tetragonal La₂Ru₃LiGe₄ (P-4m2) / ML-r2SCAN / Poisson's ratio ν: 0.28
tetragonal Cs₂PtCl₄Br₂ (P4₃) / ML-r2SCAN+rVV10 shifted to the HSE06 gap / optical birefringence at 589 nm: 0.08
monoclinic Sc₂Au₂Zn (C2/m) / ML-r2SCAN / total density of states (TDOS) at E_F: 0.6 per eV per atom
tetragonal Ca₂Pt₅Ge₂ (P4/mmm) / ML-r2SCAN / intensity reflection coefficient at 550 nm: 63 %
ReVCl6 (P31m) / ML-HSE06 / estimated minimum direct band gap: 2.0 eV
orthorhombic Cs₂RbGaP₂ (Ibam) / ML-r2SCAN+rVV10 / mean atomic volume: 33 A^3/atom
orthorhombic SrHfAl₂Cu₆Pd₆ (Cmcm) / ML-r2SCAN / total density of states (TDOS) at E_F: 0.38 per eV per atom
hexagonal In₃ZnO (P6₃/m) / ML-r2SCAN / ⟨ε_2^inter⟩ (800–2500 nm): 61